Machine-learning estimates for real and hypothetical materials (not calculations):

Calculations on InP/Zn0.25Cd0.3125Mg0.4375S0.75Se0.25 on InP(001) with ML-HSE06+SOC (remark: this method failed a lab check) yield a conduction-band offset (Zn$_{0.25}$Cd$_{0.3125}$Mg$_{0.4375}$S$_{0.75}$Se$_{0.25}$ minus InP) of 0.37 eV.

With ML-HSE06+SOC, we obtain for the In$_{0.5}$Al$_{0.5}$As$_{0.875}$P$_{0.125}$/In$_{0.375}$Al$_{0.3125}$Ga$_{0.3125}$As heterojunction, (110) orientation, at the in-plane lattice constant of InP (remark: this method failed a lab check) a conduction-band offset (In$_{0.375}$Al$_{0.3125}$Ga$_{0.3125}$As minus In$_{0.5}$Al$_{0.5}$As$_{0.875}$P$_{0.125}$) of -0.25 eV.

With ML-HSE06+SOC, we obtain for the Zn$_{0.625}$Mg$_{0.375}$S$_{0.375}$Se$_{0.625}$/Ga$_{0.3125}$In$_{0.6875}$P heterojunction, (001) orientation, at the in-plane lattice constant of InP (remark: this method failed a lab check) a conduction-band offset (In$_{0.6875}$Ga$_{0.3125}$P minus Zn$_{0.625}$Mg$_{0.375}$S$_{0.375}$Se$_{0.625}$) of -0.41 eV.

With ML-HSE06+SOC, we obtain for the In$_{0.0625}$Al$_{0.5625}$Ga$_{0.375}$As/GaAs heterojunction, (001) orientation, at the in-plane lattice constant of GaP (remark: this method failed a lab check) a conduction-band offset (GaAs minus In$_{0.0625}$Al$_{0.5625}$Ga$_{0.375}$As) of 0.19 eV.

With ML-HSE06+SOC, we obtain for the Ga$_{0.3125}$Al$_{0.6875}$Sb/In$_{0.25}$Al$_{0.75}$As$_{0.5}$Sb$_{0.5}$ heterojunction, (110) orientation, at the in-plane lattice constant of InAs (remark: this method failed a lab check) a conduction-band offset (In$_{0.25}$Al$_{0.75}$As$_{0.5}$Sb$_{0.5}$ minus Al$_{0.6875}$Ga$_{0.3125}$Sb) of -0.22 eV.

Calculations on the Al$_{0.4375}$Ga$_{0.5625}$As$_{0.5625}$P$_{0.4375}$/Al$_{0.9375}$Ga$_{0.0625}$As$_{0.8125}$P$_{0.1875}$ heterojunction, (001) orientation, at the in-plane lattice constant of GaAs with ML-HSE06+SOC (remark: this method failed a lab check) yield a conduction-band offset (Al$_{0.9375}$Ga$_{0.0625}$As$_{0.8125}$P$_{0.1875}$ minus Al$_{0.4375}$Ga$_{0.5625}$As$_{0.5625}$P$_{0.4375}$) of -0.14 eV.

With ML-HSE06+SOC, we obtain for the Al$_{0.4375}$In$_{0.5625}$As/In$_{0.3125}$Al$_{0.6875}$As$_{0.9375}$P$_{0.0625}$ heterojunction, (001) orientation, at the in-plane lattice constant of InP (remark: this method failed a lab check) a conduction-band offset (In$_{0.3125}$Al$_{0.6875}$As$_{0.9375}$P$_{0.0625}$ minus In$_{0.5625}$Al$_{0.4375}$As) of 0.37 eV.

With ML-HSE06+SOC, we obtain for Zn0.6875Cd0.3125Se/In0.8125Al0.1875P on GaAs(001) (remark: this method failed a lab check) a conduction-band offset (In$_{0.8125}$Al$_{0.1875}$P minus Zn$_{0.6875}$Cd$_{0.3125}$Se) of 0.28 eV.

Calculations on the Cd$_{0.8125}$Zn$_{0.1875}$S/Ga$_{0.4375}$In$_{0.5625}$As heterojunction, (001) orientation, at the in-plane lattice constant of GaSb with ML-HSE06+SOC (remark: this method failed a lab check) yield a conduction-band offset (In$_{0.5625}$Ga$_{0.4375}$As minus Zn$_{0.1875}$Cd$_{0.8125}$S) of -0.37 eV.

With ML-HSE06+SOC, we obtain for the In$_{0.125}$Ga$_{0.875}$As$_{0.0625}$Sb$_{0.9375}$/GaSb$_{0.9375}$P$_{0.0625}$ heterojunction, (001) orientation, at the in-plane lattice constant of GaAs$_{0.4375}$Sb$_{0.5625}$ (remark: this method failed a lab check) a conduction-band offset (GaP$_{0.0625}$Sb$_{0.9375}$ minus In$_{0.125}$Ga$_{0.875}$As$_{0.0625}$Sb$_{0.9375}$) of 0.11 eV.

With ML-HSE06+SOC, we obtain for the Al$_{0.375}$In$_{0.625}$P/AlSb$_{0.9375}$As$_{0.0625}$ heterojunction, (001) orientation, at the in-plane lattice constant of In$_{0.625}$Al$_{0.375}$P (remark: this method failed a lab check) a conduction-band offset (AlAs$_{0.0625}$Sb$_{0.9375}$ minus In$_{0.625}$Al$_{0.375}$P) of -0.17 eV.

With ML-HSE06+SOC, we obtain for the Si$_{0.125}$Ge$_{0.75}$Sn$_{0.125}$/Sn$_{0.09375}$Ge$_{0.90625}$ heterojunction, (001) orientation, at the in-plane lattice constant of Ge (remark: this method failed a lab check) a conduction-band offset (Ge$_{0.90625}$Sn$_{0.09375}$ minus Si$_{0.125}$Ge$_{0.75}$Sn$_{0.125}$) of -0.08 eV.

Calculations on the Ga$_{0.625}$In$_{0.375}$As/In$_{0.4375}$Al$_{0.5625}$As$_{0.5}$P$_{0.5}$ heterojunction, (001) orientation, at the in-plane lattice constant of InP with ML-HSE06+SOC (remark: this method failed a lab check) yield a conduction-band offset (In$_{0.4375}$Al$_{0.5625}$As$_{0.5}$P$_{0.5}$ minus In$_{0.375}$Ga$_{0.625}$As) of 0.72 eV.

Calculations on the Ge$_{0.4375}$Si$_{0.5625}$/Ge$_{0.84375}$Si$_{0.15625}$ heterojunction, (001) orientation, at the in-plane lattice constant of Si$_{0.25}$Ge$_{0.75}$ with ML-HSE06+SOC (remark: this method failed a lab check) yield a conduction-band offset (Si$_{0.15625}$Ge$_{0.84375}$ minus Si$_{0.5625}$Ge$_{0.4375}$) of 0.38 eV.

With ML-HSE06+SOC, we obtain for the Ga$_{0.75}$Al$_{0.25}$Sb/InP$_{0.6875}$As$_{0.3125}$ heterojunction, (001) orientation, at the in-plane lattice constant of InAs (remark: this method failed a lab check) a conduction-band offset (InAs$_{0.3125}$P$_{0.6875}$ minus Al$_{0.25}$Ga$_{0.75}$Sb) of -0.81 eV.

With ML-HSE06+SOC, we obtain for GaAs0.625Sb0.375/AlAs0.5625Sb0.4375 on Al0.6875Ga0.3125P(001) (remark: this method failed a lab check) a conduction-band offset (AlAs$_{0.5625}$Sb$_{0.4375}$ minus GaAs$_{0.625}$Sb$_{0.375}$) of -0.41 eV.